compound  symmetry  functional  non-SOC r2SCAN band gap [eV]
CsRbPdTeO5  No. 1  ML-r2SCAN  2.26